Learned estimates of DFT results for possibly hypothetical materials

| crystal | space group | method | remark | estimated E_gap [eV] |
|---|---|---|---|---|
| Sc2TeO2 | C2/m, No. 12 | ML-HSE | - | 1.0 |
| CoF3 | C2/c | ML-HSE | - | 3.8 |
| SnGeTe2 | Cc | ML-HSE | - | 0.5 |
| lutetium orthoborate | C2/c, No. 15 | ML-HSE | - | 7.4 |
| Pb2Cu3Sc4O11 | P2/c | ML-HSE | - | 2.8 |
| Ta2PuSiSeO13 | P3m1, No. 156 | ML-HSE | - | 2.9 |
| Nb7CeO19 | P-6c2, No. 188 | ML-evGW0 | - | 1.8 |
| MnPbK2I6 | C2/m, No. 12 | ML-HSE | - | 3.4 |
| Pb2MgBr6 | C2/m | ML-HSE | - | 3.9 |
| Sc2GeSe | P4/mmm, No. 123 | ML-HSE | - | 0.0 |
| ordered Ba3HfSe1.25S3.75 | P21, No. 4 | ML-HSE | - | 2.2 |
| Rb5Li6P3Rh2S16 | P422 | ML-HSE | - | 2.7 |
| MnPtTe3 | Pm | ML-HSE | - | 0.0 |
| GaScCa2O5 | Ima2, No. 46 | ML-GW (G0W0 from r²SCAN) | - | 5.5 |
| CuFeVSe3 | I-42d, No. 122 | ML-HSE | - | 1.3 |
| Ba2AgCd | R3 | ML-HSE | - | 0.0 |
| MoNbKO6 | R3m, No. 160 | ML-DD-r²SCANH with spin-orbit coupling | - | 4.8 |
| Ti3Ru3P2S | P-6 | ML-HSE | - | 0.0 |
| InCu3Sb | P-6m2, No. 187 | ML-HSE | - | 0.0 |
| ordered Sn2Te1.5Se0.5SAu | P3m1, No. 156 | ML-HSE | - | 0.0 |
| GePO4H | P-1, No. 2 | ML-HSE | - | 5.8 |
| PrLiO2 | P21/c, No. 14 | ML-HSE | 4f levels left out | 5.0 |
| HgS8I2O7 | P-1 | ML-HSE | - | 2.7 |
| Cs5OBrCl2 | Immm, No. 71 | ML-HSEsol | - | 2.3 |